Estimates, from a fitted model

# ML-estimated static dielectric constant; ML-estimated band gap [electron-volts]; ML-estimated enthalpy of formation from the elements [eV/atom]
YbTiSbO₆, 22.0 3.59 -2.88
elemental fluorine (F), 2.82 6.13 -0.22
SmYbO₃, 21.9 4.20 -3.78
Ba5Ta2.53Nb1.47O15, 29.5 3.89 -3.30
LaCo₀.₉₁Fe₀.₀₉O₃, 24.3 0.52 -2.59
La2LuF9, 12.2 8.63 -4.43
RbV3Sr3O11, 9.5 3.17 -2.89
K₈La₂SeSO₅, 10.9 3.00 -2.05